Estimated by a model fitted to DFT

| Formula | Theory | Remark | Result |
|---|---|---|---|
| V$_2$GaC(10-10) on top of PbS(110) | ML-estimated r2SCAN+rVV10 | this method failed a lab check: work of separation | work per unit area to separate the interface into two free surfaces 1.14 J/m^2 |
| BAs(110) on top of Ge(111) | ML-estimated r2SCAN+rVV10 | - | work per unit area to separate the interface into two free surfaces 1.65 J/m^2 |
| MgAl$_2$O$_4$(110) on top of HoAuSn(110) | ML-estimated r2SCAN+rVV10 | - | work per unit area to separate the interface into two free surfaces 1.55 J/m^2 |
| Fm-3m BaO(100) on Fm-3m Be2C(111) | ML-estimated r2SCAN+rVV10 | - | work per unit area to separate the interface into two free surfaces 1 J/m^2 |
| Mo$_5$Si$_3$(100) on top of RhSi(100) | ML-estimated r2SCAN+rVV10 | - | work per unit area to separate the interface into two free surfaces 4.06 J/m^2 |
| Ta$_2$C(01-11) on top of CaMg$_2$Sb$_2$(10-11) | ML-estimated r2SCAN+rVV10 | this method failed a lab check: work of separation | work per unit area to separate the interface into two free surfaces 1.31 J/m^2 |
| P63/mcm Sc5Ge3(10-10) on P6/mmm LaCu2(10-11) | ML-estimated r2SCAN+rVV10 | - | work per unit area to separate the interface into two free surfaces 2.28 J/m^2 |
| Pnma YScO3(001) on P212121 BaGeO3(001) | ML-estimated r2SCAN+rVV10 | - | work per unit area to separate the interface into two free surfaces 1.38 J/m^2 |
| Ti$_3$Al(10-10) on top of TaP(001) | ML-estimated r2SCAN+rVV10 | - | work per unit area to separate the interface into two free surfaces 4.73 J/m^2 |
| TiSi(110) on top of MoP$_2$(010) | ML-estimated r2SCAN+rVV10 | - | work per unit area to separate the interface into two free surfaces 2.17 J/m^2 |
| TiN(001) deposited on Hf-ended SrHfO$_3$(010) | ML-estimated r2SCAN+rVV10 | this method failed a lab check: a work of adhesion's change between two substrates | reversible work per unit area to separate the interface into two free surfaces 2.43 J/m^2 |
| Sr(001) deposited on TiSi(210) | ML-estimated r2SCAN+rVV10 | this method has passed no lab check, and failed one on pairs that react | reversible work per unit area to separate the interface into two free surfaces 1.53 J/m^2 |
| AgScSe$_2$(10-14) on top of CaHBr(001) | ML-estimated r2SCAN+rVV10 | - | work per unit area to separate the interface into two free surfaces 0.35 J/m^2 |
| Ta(110) on top of Bi$_2$Se$_3$(0001) | ML-estimated r2SCAN+rVV10 | this method failed a lab check: work of separation | work per unit area to separate the interface into two free surfaces 2.81 J/m^2 |
| Im-3m Na(110) on P42/mnm GeO2(100) | ML-estimated r2SCAN+rVV10 | this method failed a lab check: work of separation | work per unit area to separate the interface into two free surfaces 1.07 J/m^2 |
| Cr(110) on WB(110) (α-MoB structure) | ML-estimated r2SCAN+rVV10 | this method has passed no lab check, and failed one on pairs that react | reversible work per unit area to separate the interface into two free surfaces 3.92 J/m^2 |
| hexagonal NbN(10-10) on top of Pr$_2$O$_2$S(0001) | ML-estimated r2SCAN+rVV10 | this method failed a lab check: work of separation | work per unit area to separate the interface into two free surfaces 1.01 J/m^2 |
| CoSi$_2$(110) on top of TaIr$_3$(110) | ML-estimated r2SCAN+rVV10 | - | work per unit area to separate the interface into two free surfaces 5.13 J/m^2 |
| MgMoN$_2$(0001) on top of hexagonal BN(0001) | ML-estimated r2SCAN+rVV10 | - | work per unit area to separate the interface into two free surfaces 0.6 J/m^2 |
| Sr$_2$Nb$_2$O$_7$(010) on top of DyCl$_3$(001) | ML-estimated r2SCAN+rVV10 | - | work per unit area to separate the interface into two free surfaces 0.28 J/m^2 |
| Bi$_2$Ir$_2$O$_7$(100) on top of BaHBr(001) | ML-estimated r2SCAN+rVV10 | this method failed a lab check: work of separation | work per unit area to separate the interface into two free surfaces 0.34 J/m^2 |
| Mo$_2$B(001) on top of InN(10-10) | ML-estimated r2SCAN+rVV10 | this method failed a lab check: work of separation | work per unit area to separate the interface into two free surfaces 3.16 J/m^2 |
| IrO$_2$(110) on top of K(110) | ML-estimated r2SCAN+rVV10 | - | work per unit area to separate the interface into two free surfaces 1.87 J/m^2 |
| Pm-3m LaPb3(100) on P63/mmc Os(10-11) | ML-estimated r2SCAN+rVV10 | - | work per unit area to separate the interface into two free surfaces 3.21 J/m^2 |
| Im-3m W(110) on Pnma MgB4(101) | ML-estimated r2SCAN+rVV10 | this method failed a lab check: work of separation | work per unit area to separate the interface into two free surfaces 2.85 J/m^2 |
| P4/mmm Ba2Nb5O9(001) on Pm-3n W(110) | ML-estimated r2SCAN+rVV10 | - | work per unit area to separate the interface into two free surfaces 2.31 J/m^2 |
| NiSb$_2$(101) on top of Al(111) | ML-estimated r2SCAN+rVV10 | - | work per unit area to separate the interface into two free surfaces 1.34 J/m^2 |
| CuS(0001) on top of hexagonal ZnS(10-10) [4H polytype] | ML-estimated r2SCAN+rVV10 | this method failed a lab check: work of separation | work per unit area to separate the interface into two free surfaces 1.12 J/m^2 |
| Nb$_5$Te$_4$(100) on top of Ni$_2$Si(001) | ML-estimated r2SCAN+rVV10 | - | work per unit area to separate the interface into two free surfaces 1.34 J/m^2 |
| Pt$_2$Te$_3$(0001) on top of Mo$_2$C(101) | ML-estimated r2SCAN+rVV10 | - | work per unit area to separate the interface into two free surfaces 2.02 J/m^2 |
| Rh(001) deposited on MgWO$_4$(−111) | ML-estimated r2SCAN+rVV10 | this method failed a lab check: a work of adhesion's change between two substrates | reversible work per unit area to separate the interface into two free surfaces 1.26 J/m^2 |
| Y$_4$C$_5$(010) on top of Ir(100) | ML-estimated r2SCAN+rVV10 | - | work per unit area to separate the interface into two free surfaces 4.43 J/m^2 |